Properties predicted by machine learning for possibly hypothetical materials (not first-principles results).

ML-r²SCAN gives a (10-1)-oriented surface of Ca$_5$Y$_{10}$Ga$_3$ (C2/m) a surface energy of 0.83 J/m².

ML-r2SCAN on a learned potential's paths predicts that Li migration by the vacancy mechanism in Li3LuAt6 (C2/m) (path: the easiest) has a migration barrier of 0.38 eV.

ML-r²SCAN predicts that Cr$_4$NbW$_2$O$_{14}$ (P4$_2$nm) has a formation energy of -2.45 eV per atom.

ML-r2SCAN+rVV10 with HSE06 band edges gives the point defect F$_{i}$ in ordered Zn$_{0.25}$Cd$_{0.75}$Se (P-43m) (in the growth that favours it most) (remark: further charges may be stable) a formation energy with Fermi level in mid gap of 0.87 eV.

ML-r²SCAN gives a (101)-oriented surface of LiNb$_2$S$_4$ (Pmmn) a surface energy of 0.66 J/m².

ML-HSE06 gives CsAlBr$_4$ (C2/c) an estimated band gap of 5.61 eV.

ML-r²SCAN predicts that ordered ZrGe$_{0.125}$Si$_{0.875}$ (C2) has a plasma frequency of 2.65 eV.

ML-r2SCAN with HSE06 band edges predicts that the point defect Mg$_{Ga}$ in Ga$_2$O$_3$ (C2/m) (in the growth that favours it most) (remark: further charges may be stable) has a formation energy with Fermi level in mid gap of 1.07 eV.

ML-r2SCAN+rVV10 predicts that a TiC(100) contact to 1L InSe has a unrelaxed work of separation of 0.36 J/m².

ML-r2SCAN+rVV10 gives the neutral point defect Va$_{Ge}$ in Sr$_5$Ge$_3$ (P6$_3$/mcm) (Ge-rich) a formation energy of 1.48 eV.

ML-r2SCAN with HSE06 band edges predicts that the BaSi/ZnO(0001) metal-semiconductor junction (remark: this method failed a lab check) has an electron barrier of -0.77 eV.

ML-r2SCAN+rVV10 predicts that Cd$_2$Si$_3$O$_8$ (P6$_3$mc) has a shear modulus of 61 GPa.

ML-r²SCAN predicts that NdCoSi$_3$ (I4mm) has a phonon-limited resistivity at 300 K of 24.0 μΩ cm.

ML-r²SCAN gives a (231)-oriented surface of AgSn (I4$_1$/a) a work function of 4.29 eV.

ML-r2SCAN+U+rVV10 predicts that LiCoBr$_4$ (I-4) has a hole mass of 3.2 m_e.

ML-r²SCAN gives ScMg$_5$Ir$_6$ (Cmmm) a shear modulus of 81 GPa.

ML-r²SCAN predicts that SrMn$_5$Ni$_2$Pd$_5$ (Pma2) has a formation energy of -0.36 eV per atom.

ML-r2SCAN+rVV10 gives amorphous Nb65Al25Pb10 oxide (remark: a learned potential made the glass) a Young's modulus of 69 GPa.

ML-RPBE predicts that a (101)-oriented surface of Y$_5$Sc$_4$Al$_4$ (I4/m) has an adsorption energy of CO by RPBE of -2.80 eV.

ML-r2SCAN+rVV10 predicts that a Ga(010) contact to 1L Sb$_2$Te$_3$ has a unrelaxed work of separation of 0.78 J/m².

ML-r²SCAN predicts that the (10-11) surface of Ni8Zn (P-31m) has an adsorption energy of H by r2SCAN of -0.65 eV.

ML-RPBE predicts that a (001)-oriented surface of Nb$_4$ThTa$_5$ (I4/m) has an adsorption energy of H by RPBE of -0.76 eV.

ML-HSE06, on the structure from r2SCAN+U predicts that AlHfVO$_6$ (P2$_1$/m) has an electronic permittivity of 4.58.

an ML model of a dielectric-dependent hybrid + SOC gives a KNbO$_3$/KNbO$_3$ heterostructure, (001) orientation, at the in-plane lattice constant of KNbO$_3$ (remark: this method failed a lab check) an electron barrier from the first layer into the second of 0.00 eV.